Machine-learning estimates, not calculations

When the Zn(0001)/Ni2Si(210) interface is calculated with surrogate r2SCAN+rVV10 (remark: this method has passed no lab check, and failed one on pairs that react), the work of separation is 2.27 J/m². When ZrB12(111) on a MnIr(110) substrate is calculated with surrogate r2SCAN+rVV10, the work of separation is 4.85 J/m². When RuB2(100) on an In(110) substrate is calculated with surrogate r2SCAN+rVV10, the work of separation is 2.03 J/m². When TiSe(10-10) on a Na2S(111) substrate is calculated with surrogate r2SCAN+rVV10 (remark: this method failed a lab check: work of separation), the work of separation is 0.2 J/m².